Machine-learning estimates, not calculations

Q: What does surrogate r²SCAN+rVV10 give for orthorhombic scandium monogermanide (010)/tetragonal ditantalum silicide (101)?
A: The work of separation is 2.93 J m-2.

Task: estimate the surrogate r²SCAN+rVV10 result for Ruddlesden-Popper Ca3Ti2O7 (110)/orthorhombic AlInN2 (010) [wurtzite (10-10)].
Answer: work of separation 1.35 J m-2

Task: estimate the surrogate r²SCAN+rVV10 result for hexagonal magnesium diboride (10-11)/cubic ruthenium aluminide (110).
Answer: work of separation 3.7 J m-2

Task: estimate the surrogate r²SCAN+rVV10 result for orthorhombic scandium(III) selenide (001)/trigonal AgScSe2 (10-10).
Answer: work of separation 0.47 J m-2

Q: What does surrogate r²SCAN+rVV10 give for monoclinic zinc metavanadate (001)/monoclinic magnesium tungstate (010)?
A: The work of separation is 0.77 J m-2.

Q: What does surrogate r²SCAN+rVV10 give for tetragonal pentamolybdenum trisilicide (110)/monoclinic magnesium metavanadate (001) (remark: this method failed a lab check: work of separation)?
A: The work of separation is 1.79 J m-2.

Q: What does surrogate r²SCAN+rVV10 give for B2 ErMg (110)/rhombohedral antimony telluride (0001) (remark: this method failed a lab check: work of separation)?
A: The work of separation is 1.9 J m-2.

Task: estimate the surrogate r²SCAN+rVV10 result for R-3m PdCoO2(01-12) on Fd-3m ZnCr2O4(100) (remark: this method failed a lab check: work of separation).
Answer: work of separation 1.74 J m-2

Q: What does surrogate r²SCAN+rVV10 give for orthorhombic silicon disulfide (010)/tetragonal zinc cyanamide (100)?
A: The work of separation is 0.24 J m-2.

Task: estimate the surrogate r²SCAN+rVV10 result for cubic praseodymium hexaboride (111)/cubic SrTl (110).
Answer: work of separation 1.24 J m-2

Q: What does surrogate r²SCAN+rVV10 give for chromium (110) in contact with zircon-structured scandium phosphate (100) (remark: this method failed a lab check: a work of adhesion's change between two substrates)?
A: The work of separation is 0.94 J m-2.

Q: What does surrogate r²SCAN+rVV10 give for antifluorite dirhodium phosphide (111)/rhombohedral RbLuO2 (10-14) (remark: this method failed a lab check: work of separation)?
A: The work of separation is 0.88 J m-2.

Q: What does surrogate r²SCAN+rVV10 give for Rh(001) on ZrN(001) (rock salt structure) (remark: this method has passed no lab check, and failed one on pairs that react)?
A: The work of separation is 3.89 J m-2.

Q: What does surrogate r²SCAN+rVV10 give for fcc copper (111)/rhombohedral LiPb (01-12)?
A: The work of separation is 1.78 J m-2.

Task: estimate the surrogate r²SCAN+rVV10 result for marcasite-type nickel diantimonide (010)/fcc silver (100).
Answer: work of separation 1.41 J m-2

Q: What does surrogate r²SCAN+rVV10 give for monoclinic strontium metaniobate (011)/tetragonal strontium disulfide (100)?
A: The work of separation is 0.91 J m-2.